Estimates for ideal, clean interfaces

surrogate r2SCAN+rVV10 run on film of GeO2(110) (P4_2/mnm) on Na3OCl(110) (Pm-3m) finished: work of separation = 0.81 J/m²
surrogate r2SCAN+rVV10 run on Ti-ended Ti2GaC(0001)–Ni(111) interface (remark: this method has passed no lab check, and failed one on pairs that react) finished: work of separation = 5.37 J/m²
surrogate r2SCAN+rVV10 run on film of WB(112) (I4_1/amd) on LuS(100) (Fm-3m) finished: work of separation = 2.36 J/m²
surrogate r2SCAN+rVV10 run on film of HfN(100) (Fm-3m) on Mo3Ge(100) (Pm-3n) finished: work of separation = 3.03 J/m²
surrogate r2SCAN+rVV10 run on film of ZrNi3(10-10) (P6_3/mmc) on TbZn(100) (Pm-3m) finished: work of separation = 3.63 J/m²
surrogate r2SCAN+rVV10 run on film of CoGa3(100) (P4_2/mnm) on TiO2(100) (P4_2/mnm) (remark: this method failed a lab check: work of separation) finished: work of separation = 0.99 J/m²
surrogate r2SCAN+rVV10 run on film of BaB2Se6(001) (Cmce) on Rb3AuO(110) (Pm-3m) finished: work of separation = 0.32 J/m²
surrogate r2SCAN+rVV10 run on film of LiPd(0001) (P-6m2) on YSi2(10-11) (P6/mmm) finished: work of separation = 2.73 J/m²
surrogate r2SCAN+rVV10 run on Pnma CoB(001) on Fd-3m Si(111) (remark: this method failed a lab check: work of separation) finished: work of separation = 3.53 J/m²
surrogate r2SCAN+rVV10 run on K(110) on SiO2(101) (α-cristobalite structure) (remark: this method failed a lab check: a work of adhesion's change between two substrates) finished: work of separation = 0.37 J/m²
surrogate r2SCAN+rVV10 run on film of V2B3(010) (Cmcm) on LuIr2(110) (Fd-3m) finished: work of separation = 5.04 J/m²
surrogate r2SCAN+rVV10 run on film of Mo2GaC(0001) (P6_3/mmc) on TbNiSb(110) (F-43m) (remark: this method failed a lab check: work of separation) finished: work of separation = 3.28 J/m²
surrogate r2SCAN+rVV10 run on film of Au(100) (Fm-3m) on PdAs2(110) (Pa-3) finished: work of separation = 1.81 J/m²
surrogate r2SCAN+rVV10 run on F-43m SiC(110) on P63/mmc MoTe2(0001) finished: work of separation = 0.5 J/m²
surrogate r2SCAN+rVV10 run on film of Al(110) (Fm-3m) on Nd2O2S(0001) (P-3m1) (remark: this method failed a lab check: work of separation) finished: work of separation = 1.07 J/m²
surrogate r2SCAN+rVV10 run on film of VTc(110) (Pm-3m) on PtTe2(0001) (P-3m1) finished: work of separation = 2.06 J/m²
surrogate r2SCAN+rVV10 run on film of HfN(100) (Fm-3m) on HgF2(100) (Fm-3m) (remark: this method failed a lab check: work of separation) finished: work of separation = 4.07 J/m²
surrogate r2SCAN+rVV10 run on Fm-3m Co2MnAl(111) on Fd-3m Si(111) (remark: this method failed a lab check: work of separation) finished: work of separation = 4.75 J/m²
surrogate r2SCAN+rVV10 run on film of Sr2Ta2O7(010) (Cmcm) on BaTiO3(110) (P4mm) finished: work of separation = 1.1 J/m²
surrogate r2SCAN+rVV10 run on Im-3m Nb(100) on P-4m2 InGaAs2(112) [zincblende (110)] (remark: this method failed a lab check: work of separation) finished: work of separation = 3.13 J/m²
surrogate r2SCAN+rVV10 run on film of CaAg(010) (Cmcm) on BaGeF6(11-20) (R-3m) (remark: this method failed a lab check: work of separation) finished: work of separation = 0.7 J/m²
surrogate r2SCAN+rVV10 run on film of CoSn2(101) (I4/mcm) on MgCu2(110) (Fd-3m) finished: work of separation = 2.08 J/m²
surrogate r2SCAN+rVV10 run on film of Sc2C(0001) (P-3m1) on NiSi2(111) (Fm-3m) finished: work of separation = 3.21 J/m²
surrogate r2SCAN+rVV10 run on film of Sm(0001) (P6_3/mmc) on TaSb2(20-1) (C2/m) finished: work of separation = 2.38 J/m²